# Output of a DFT surrogate (not first-principles results)

Calculations on a (110) slab of Be$_{2}$ZnS$_{3}$ (Cmc2$_{1}$) with ML-r2SCAN+rVV10 yield an ionization potential of 6.76 eV. With ML-r2SCAN+rVV10, we obtain for non-crystalline Zn$_{0.97}$O$_{0.03}$ (2.329 g/cm3) (remark: a learned potential made the glass) an elastic modulus of 85 GPa. Calculations on Ba4P2O (I4/mmm) with ML-DFT (PBEsol) yield a bulk modulus B of 45.3 GPa. Calculations on Al0.3125Ga0.6875Sb/InP on InP(001) with ML-HSE06 + SOC (remark: this method failed a lab check) yield a conduction band step from the first layer to the second layer of -0.60 eV. With ML-HSE06 hybrid DFT, we obtain for Nb$_{2}$Sr$_{4}$O$_{9}$ (Immm) an estimated electronic band gap of 4.36 eV. Calculations on Mg7Ta2SnPd8 (P-3m1) with ML-r2SCAN meta-GGA yield a bulk modulus B of 116 GPa. With ML-r2SCAN meta-GGA, we obtain for the a-SiO$_{2}$/a-HfO$_{2}$ interface with CeO_x interlayer (remark: a learned potential made the glass; this method failed a lab check; the HfO2 is largely crystalline) a threshold voltage shift ΔV$_{th}$ of -0.486 V. With ML-r2SCAN+rVV10, we obtain for Rb$_{2}$Se$_{2}$S (Cmc2$_{1}$) an electron band mass of 0.54 m_0. Calculations on RbGdCl4 (P2/c) with ML-r2SCAN and r2SCAN+rVV10 yield a static dielectric constant of 6.52. Calculations on Sn$_{4}$CoThLa (Amm2) with ML-r2SCAN meta-GGA yield an unscreened plasma frequency of 2.75 eV. With an ML model of a learned potential, we obtain for non-crystalline YSiO$_{x}$N$_{y}$ (Y:Si = 59:41, O:N = 67:33) a specific mass of 4.37 g/cm3. Calculations on a missing O atom in Lu$_{2}$EuBaB$_{2}$O$_{8}$ (P$\bar{1}$) with ML-HSE06 hybrid DFT (remark: further charges may be stable) yield a trap level E$_{t}$ − E$_{v}$ (0/+) of 1.36 eV. With ML-r2SCAN meta-GGA, we obtain for amorphous Si43Ge19Se38 (remark: a learned potential made the glass) a static relative permittivity of 11.9. Calculations on a substitutional O impurity at the As site in InLiK$_{2}$As$_{2}$ (Cmce) with ML-DD-RSH-CAM (remark: further charges may be stable) yield a trap level E$_{t}$ − E$_{v}$ (0/+) of 1.32 eV. With ML-r2SCAN meta-GGA, we obtain for a neutral missing Fe atom in Ir$_{6}$FeGa$_{10}$La$_{4}$ (P2) (Fe-rich conditions) a formation energy E$_{f}$ of 0.33 eV. With ML-HSE06 + SOC, we obtain for the AlGaSb (Al content 25%)/InAsP (P content 31.25%) heterojunction (substrate: InP(110)) (remark: this method failed a lab check) a conduction band step from the first layer to the second layer of -0.69 eV. Calculations on a neutral In vacancy in Y6InSi2 (Immm) (In-rich) with ML-r2SCAN meta-GGA yield a formation energy E$_{f}$ of 2.78 eV. With an ML model of a learned potential, we obtain for non-crystalline AlSiO$_{x}$N$_{y}$ (Al:Si = 69:31, O:N = 66:34) a specific mass of 2.89 g/cm3. Calculations on Cd$_{3}$SiAg$_{6}$Ge$_{2}$S$_{12}$ (P$\bar{1}$) with ML-r2SCAN, without spin-orbit coupling, over all directions yield an electron band mass of 0.231 m_0. Calculations on SiNi$_{14}$SnGe$_{4}$ (P4/nmm) with ML-r2SCAN meta-GGA yield an estimated electronic band gap of 0.00 eV. Calculations on a (10$\bar{1}$7) slab of ZnZr$_{6}$N (R$\bar{3}$) with ML-r2SCAN meta-GGA yield an electron work function of 3.59 eV. Calculations on Hf3Ge2 on β-Ga2O3(001) with ML-r2SCAN with HSE06 band edges (remark: this method failed a lab check) yield an electron barrier height of -0.06 eV. Calculations on non-crystalline SiYBiO$_{x}$N$_{y}$ (Si:Y:Bi = 50:44:6, O:N = 40:60) with ML-r2SCAN+rVV10 (remark: a learned potential made the glass) yield a ΔE$_{f}$ of -2.17 eV atom⁻¹. Calculations on Lu$_{2}$Ca$_{2}$LiCsSi$_{2}$O$_{8}$F$_{4}$ (Fdd2) with ML-PBE0 yield an estimated electronic band gap of 7.18 eV.